# Output of a DFT surrogate for possibly hypothetical materials (not simulated directly)

Compound & Symmetry & Method & Remark & Estimated electronic band gap [eV] \\
\hline
Sn$_{2}$BaCs$_{2}$Se$_{4}$ & C2/m, No. 12 & ML-hybrid DFT (HSE06) & - & 1.2 \\
Pt$_{4}$Ni$_{7}$Se$_{3}$S$_{18}$ & Cmmm, No. 65 & ML-hybrid DFT (HSE06) & - & 0.2 \\
Mg2CdAs2 & Ibca & ML-hybrid DFT (HSE06) & - & 1.4 \\
Ga$_{2}$Sr$_{3}$O$_{6}$ & P2$_{1}$/c, No. 14 & ML-hybrid DFT (HSE06) & - & 4.5 \\
HgBr$_{2}$·H$_{2}$O & P$\bar{1}$, No. 2 & ML-HSE06+D3 & - & 2.8 \\
BiInLiNa & P4/nmm, No. 129 & ML-hybrid DFT (HSE06) & - & 0.0 \\
BeZn2Te2S & Cmc21 & ML-GW (G0W0@r²SCAN) & - & 3.4 \\
VAuCs$_{2}$S$_{4}$ & I4mm, No. 107 & ML-hybrid DFT (HSE06) & - & 2.2 \\
LiSnBi3 & R-3m & ML-hybrid DFT (HSE06) & - & 0.0 \\
W$_{3}$SnCs$_{2}$O$_{12}$ & C2, No. 5 & ML-hybrid DFT (HSE06) & - & 4.4 \\
BaHBr & P4/nmm, No. 129 & ML-hybrid DFT (HSE06) & - & 4.2 \\
TiSc$_{2}$S$_{5}$ & Pc, No. 7 & ML-GW (G0W0@r²SCAN) & - & 1.6 \\
MoTi$_{5}$N$_{6}$ & C2/m, No. 12 & ML-hybrid DFT (HSE06) & - & 0.0 \\
Ti$_{3}$Y$_{2}$Tb$_{2}$O$_{12}$ & Cmc2$_{1}$, No. 36 & ML-hybrid DFT (HSE06) & 4f levels left out & 4.4 \\
Na2In2SnAs4 & R-3m & ML-hybrid DFT (HSE06) & - & 0.0 \\
Na$_{3}$SbTe$_{3}$ & P2$_{1}$3, No. 198 & ML-hybrid DFT (HSE06) & - & 2.1 \\